# Surrogate-model predictions (not calculations)

Calculations on LuMn26Zn9Co27Rh3 (F-43m) with ML-r²SCAN yield a reflectance (633 nm) of 55.8 %.
With ML-r²SCAN, we obtain for NbSb (Cmcm) a reflectance (633 nm) of 50.6 %.
With ML-r²SCAN, we obtain for HfCuGe (Cmcm) a reflectance (633 nm) of 49.1 %.
Calculations on TmPtZn (P3m1) with ML-r²SCAN yield a reflectance (633 nm) of 62.4 %.
With ML-r²SCAN, we obtain for BaSr6Ir (C2/c) a reflectance (633 nm) of 56.1 %.
Calculations on CaCo3SnPt10 (P-62m) with ML-r²SCAN yield a reflectance (633 nm) of 62.8 %.
With ML-r²SCAN, we obtain for SrPd2Te (Pnma) a reflectance (633 nm) of 40.1 %.
Calculations on NUB4 (Cmmm) with ML-r²SCAN yield a reflectance (633 nm) of 46.4 %.
With ML-r²SCAN, we obtain for Y3V4Ni2 (Fddd) a reflectance (633 nm) of 57.5 %.
With ML-r²SCAN, we obtain for Cl2ZrGa (I4/mmm) a reflectance (633 nm) of 36.6 %.
Calculations on TiTa4 (R-3m) with ML-r²SCAN yield a reflectance (633 nm) of 56.7 %.
Calculations on SrIn3 (Cmcm) with ML-r²SCAN yield a reflectance (633 nm) of 64.8 %.